Neural-network predictions for possibly hypothetical materials (not simulated directly).

When GaAs/In0.3125Al0.5Ga0.1875As on InP(001) is calculated with ML-HSE06 + spin-orbit coupling (remark: this method failed a lab check), the barrier height for electrons going from GaAs to In₀.₃₁₂₅Al₀.₅Ga₀.₁₈₇₅As is 0.3 eV. When SiGe (Ge fraction 0.03125)/In₀.₂₅Al₀.₂₅Ga₀.₅As₀.₄₃₇₅Sb₀.₅₆₂₅ grown on GaAs(001) is calculated with ML-HSE06 + spin-orbit coupling (remark: this method failed a lab check), the barrier height for electrons going from Si₀.₉₆₈₇₅Ge₀.₀₃₁₂₅ to In₀.₂₅Al₀.₂₅Ga₀.₅As₀.₄₃₇₅Sb₀.₅₆₂₅ is 0.6 eV.